Estimates, from a fitted model

Columns: ML-estimated electronic dielectric constant; ML-estimated melting point [K]; ML-estimated coefficient of thermal expansion [10⁻⁶ K⁻¹]
Ca3.13Dy0.87Bi3 (I-43d) | 13.0 1633 15.6
NI3 | 7.1 306 40.2
TeHfO5 | 4.01 1766 4.6
Mn2CoCuO4 | 6.7 1573 9.5
Fe0.94Cu0.06Cr2S4 | 11.7 1618 10.2
gallium vanadate (P3_121) | 3.41 1138 8.6
Gd4Hf3O12 (P-1) | 4.23 2686 7.9
Dy3NiInS7 (P6_3) | 6.4 1600 10.9
Na2ZnC4N4 | 2.09 450 21.7
ZnSi | 17.6 777 13.8
MgBi0.04In1.96Te4 | 7.7 1038 8.7
AgPb3I7 | 7.2 669 28.5
CoSe3 | 17.3 1091 12.2
Ge0.9Fe0.1Te | 36.1 820 15.2
Mg1.84Gd0.16Si | 14.8 1363 13.4
Sm6Cr2CdS13 | 7.5 1692 11.9
Be4Co2P6Sr3 | 9.2 1735 11.5
TmSbO4 | 3.76 2025 6.9
YbBr0.09I2.91 | 4.44 981 24.9
cupric iodide | 6.9 649 23.0
Rb1.49Dy2Cu2.51Se5 | 6.4 1342 16.8
Cs3Tb2I9 | 3.63 1038 32.5
Ni0.75Mn0.25O | 5.3 1930 10.6
Ho0.95Y0.05AgS2 | 6.4 1479 11.8
LaGa3I12 | 4.44 611 24.0
TlGaO0.1S1.9 | 6.3 994 11.8
Cd0.96Zn0.04As2 | 11.2 895 7.1
EuCu2SnO4 | 5.1 1438 8.9
SrLaBiO4 | 4.92 1636 13.1
Rb2Mg3TeBr12 | 3.25 734 32.1
Mg0.9Ba0.1Eu6O10 | 4.75 2189 9.7
Rb2Tb15Y2Ag3S28 | 6.2 1697 11.5